Crystal, Symmetry, System, Functional, Remark, Result
monoclinic SrBe4O5, C2, bromine at the oxygen position, ML-r2SCAN+rVV10 with HSE06 band edges, further charges may be stable, ε(+1/0) − Ev 5.34 eV
Sr2CuZnO4, P4/mmm, -, ML-HSE06 hybrid DFT, -, estimated energy gap 2.12 eV
Zr3Au on ZnSe(001), -, -, ML-r2SCAN with HSE06 band edges, this method failed a lab check, Schottky barrier height for electrons 0.83 eV
Ca2Co2O5, Pnma, -, ML-DFT (PBEsol), -, intrinsic resistivity at 300 K 63 μΩ·cm
amorphous Zr53Te47 oxide, -, -, ML-r2SCAN with HSE06's shift, a learned potential made the glass; this method failed a lab check, estimated Tauc bandgap Eg 3.91 eV
NbRh/CdTe(001) Schottky junction, -, -, ML-r2SCAN with HSE06 band edges, this method failed a lab check, Schottky barrier height for electrons 0.50 eV
cubic Y2Ti2O7(110)/cubic AlP(110) heterointerface, -, -, ML-r2SCAN+rVV10 with HSE06 band edges, -, Ev(Y2Ti2O7) - Ev(AlP) -2.67 eV
Ir(001) on LaPO4(001) (monazite structure), -, -, ML-r2SCAN+rVV10, this method failed a lab check, work of separation 1.07 J/m2
monoclinic Al2GaAu3F12, C2/m, -, ML-r2SCAN meta-GGA, -, heat of formation -2.50 eV/atom
triclinic Cs3CuO8F8, P-1, -, ML-HSE06 hybrid DFT, -, estimated energy gap 1.89 eV
Nb3In/GaP(001) Schottky junction, -, -, ML-r2SCAN meta-GGA, -, interface energy E_int 0.18 J/m2
hexagonal scandium diboride (ScB2), P6/mmm, "neutral boron monovacancy, B-rich", ML-r2SCAN meta-GGA, -, E_f 3.41 eV
monoclinic CaScAl3O7, P2_1, -, ML-HSE06 hybrid DFT, -, optical dielectric constant 2.95
tetragonal Cr7In8IrPd48, I-4m2, -, ML-r2SCAN meta-GGA, -, modulus of rigidity 56 GPa
GaAs0.5625P0.4375/In0.25Ga0.75As0.3125P0.6875 on GaAs(110), -, -, ML-HSE06+SOC, this method failed a lab check, Ec(In0.25Ga0.75As0.3125P0.6875) - Ec(GaAs0.5625P0.4375) -0.04 eV
Sr3YPt, Cm, -, ML-r2SCAN meta-GGA, -, compression modulus 21.2 GPa